Estimates from a network trained on simulations for materials that may not exist (not first-principles results)

With ML-HSE06, we obtain for an O-on-Br antisite defect (O$_{Br}$) in Zn$_2$GaO$_8$Se$_2$Br (P2$_1$, monoclinic) (remark: further charges may be stable) a trap level E$_t$ − E$_v$ (-/0) of 1.88 eV.
With ML-r2SCAN with HSE06 band edges, we obtain for ErAs/O-terminated diamond(110) (remark: this method failed a lab check; 4f levels left out) an electron injection barrier of 3.36 eV.
Calculations on amorphous Al70Sr18Ta12 oxide with ML-r2SCAN+rVV10 (remark: a learned potential made the glass) yield a density of 4.16 g cm⁻³.
With ML-GW (G0W0 from r2SCAN), we obtain for the gallium indium telluride GaInTe$_2$ (P$\bar{6}$m2, hexagonal) an estimated energy gap of 1.18 eV.
With ML-PBEsol, we obtain for Zr2ZnSb3 (P-4m2) a compression modulus of 98 GPa.
Calculations on C₄H₃AgN₂O (P2₁/c) with ML-r2SCAN+rVV10 yield an effective hole mass of 3.17 m0.
Calculations on LuSi/InGaAs$_2$(110) with ML-r²SCAN yield an interface energy of -0.16 J/m^2.
Calculations on amorphous As oxynitride with 24% N with ML-r²SCAN (remark: a learned potential made the glass) yield an E$_{form}$ of -1.40 eV/atom.
With an ML model of a dielectric-dependent hybrid + SOC, we obtain for the interface of BaGe$_{0.75}$Zr$_{0.25}$O$_3$ with Pb$_{0.5}$Ba$_{0.5}$SnO$_3$, strained to LaScO$_3$ (001) (remark: this method failed a lab check) an electron barrier from BaZr$_{0.25}$Ge$_{0.75}$O$_3$ into Ba$_{0.5}$Pb$_{0.5}$SnO$_3$ of -0.43 eV.
Calculations on BaYO(BO₃) (Pmma, no. 51) with ML-HSE06 yield an estimated energy gap of 5.41 eV.
Calculations on SiO$_2$/HfO$_2$ (amorphous, oxide dipole layer with Al/Ge = 50/50) with ML-r²SCAN (remark: a learned potential made the glass; this method failed a lab check; the HfO2 is largely crystalline) yield a threshold voltage shift ΔV$_{th}$ of 0.121 V.
With ML-r2SCAN+D3, we obtain for a-SiSbSe (atomic ratio Si:Sb:Se = 19:39:42) (remark: a learned potential made the glass) an E$_{form}$ of -0.14 eV/atom.